Within ML-r2SCAN, an AgInTeSe(101̄4) slab [R3m] is found to have a surface energy γ of 0.2 J/m².
InS(010) (Pnnm) covered by AgLaOS(001) (P4/nmm) was studied in ML-r²SCAN+rVV10 with HSE06 band edges, where its valence band offset of AgLaOS with respect to InS equals 1.1 eV.
amorphous In74Ge10Si11Hf5 oxide was studied in ML-r2SCAN (remark: a learned potential made the glass), where its static relative permittivity ε_r equals 14.
melt-quenched amorphous LaSiAlOx (La:Si:Al = 39:37:24) was studied in ML-r2SCAN (remark: a learned potential made the glass), where its formation energy equals -3.3 eV/atom.
Within ML-r²SCAN+U, the neutral Ni vacancy in Ni₃IrO₅ [Pmn2₁] (Ni-rich chemical potentials) is found to have a defect formation energy of 1.7 eV.
Li3UF6 [P21/m] was studied in ML-r²SCAN+U, where its bulk modulus B equals 67 GPa.
Na₆CoSe₄ [P6₃mc] was studied in ML-r²SCAN+rVV10, where its average lattice thermal conductivity κ_L at 300 K without isotope scattering (Boltzmann transport equation, r2SCAN) equals 1.2 W/mK.
Within ML-r²SCAN+rVV10, RuAsS [Pmn2₁] is found to have a ΔH_f of -0.6 eV/atom.
Within ML-r2SCAN, TeAl₂NiO₈ [Cmmm] (at 300 kelvin) is found to have a phonon thermal conductivity of the isotopically pure crystal of 38 W/mK.
Within ML-r²SCAN+rVV10, 1L PtTe₂ supported on Au(110) is found to have an unrelaxed work of separation W_sep of 1.1 J/m².
Within ML-r²SCAN+rVV10, LuPd(111) (Pm3̄m) grown on Ga(111) (Fm3̄m) (remark: this method failed a lab check) is found to have a work of separation per unit area of 2.6 J/m².
CaMgPd [Pnma] was studied in ML-r2SCAN, where its shear modulus of elasticity equals 24 GPa.
the Al₀.₃₇₅In₀.₆₂₅As/Al₀.₉₃₇₅Ga₀.₀₆₂₅As₀.₈₁₂₅Sb₀.₁₈₇₅ heterojunction, pseudomorphic on InP(110) was studied in ML-HSE06 with spin–orbit coupling (remark: this method failed a lab check), where its valence band offset of In₀.₆₂₅Al₀.₃₇₅As with respect to Al₀.₉₃₇₅Ga₀.₀₆₂₅As₀.₈₁₂₅Sb₀.₁₈₇₅ equals 0.0 eV.
monolayer PtSe2 on ZrSiTe was studied in ML-r²SCAN+rVV10, where its unrelaxed work of separation W_sep equals 0.3 J/m².
Within ML-HSE06 with spin–orbit coupling, the Mg₀.₃₁₂₅Cd₀.₆₈₇₅S/Ga₀.₆₂₅In₀.₃₇₅As heterojunction, pseudomorphic on In₀.₂₅Al₀.₂₅Ga₀.₅As₀.₃₁₂₅P₀.₆₈₇₅(001) (remark: this method failed a lab check) is found to have a valence band offset of Cd₀.₆₈₇₅Mg₀.₃₁₂₅S with respect to In₀.₃₇₅Ga₀.₆₂₅As of -1.8 eV.
K3Re2NBr10 [I4/mmm] was studied in ML-r²SCAN+rVV10, where its electron effective mass m* equals 4 m0.
Within an ML model of a dielectric-dependent hybrid with spin–orbit coupling, the β-AlGa₀.₇₅In₀.₂₅O₃/β-AlGa₀.₅In₀.₅O₃ heterojunction, pseudomorphic on β-AlGaO₃(010) (remark: this method failed a lab check) is found to have a valence band offset of β-AlIn₀.₂₅Ga₀.₇₅O₃ with respect to β-AlIn₀.₅Ga₀.₅O₃ of -0.1 eV.
melt-quenched amorphous InGeSiOx (In:Ge:Si = 76:20:4) was studied in ML-r²SCAN+rVV10 (remark: a learned potential made the glass), where its dens. equals 6.3 g/cm^3.
melt-quenched amorphous silicon zirconium hafnium oxide (Zr/(Si+Zr+Hf) = 0.27, Hf/(Si+Zr+Hf) = 0.17) was studied in ML-r2SCAN (remark: a learned potential made the glass), where its static relative permittivity ε_r equals 9.
Na₄Li₂Be₃O₆ [P2₁/c] was studied in ML-r2SCAN, where its ΔH_f equals -2.2 eV/atom.
AlInP₂(112) (P4̄m2) [zincblende (110)] covered by ScF₃(110) (Pm3̄m), lattice match 4 was studied in ML-r²SCAN+rVV10 with HSE06 band edges, where its valence band offset of ScF₃ with respect to AlInP₂ equals -5.8 eV.
Within ML-HSE06 on a learned potential's paths, Ba vacancy diffusion in Ca₂BaWO₆ [P2₁/c] (ion charge: 2, path: the easiest) is found to have a diffusion energy barrier of 1.6 eV.
Within ML-r2SCAN, the Cu–V antisite pair in SrCuV₂O₇ [Pnma] (charge: 0) is found to have a close anti-site pair energy of 2.8 eV.
Within ML-r²SCAN with HSE06's shift, melt-quenched amorphous HfLaAlOx (Hf:La:Al = 54:31:15) (remark: a learned potential made the glass; this method failed a lab check) is found to have an estimated Tauc gap of 5.6 eV.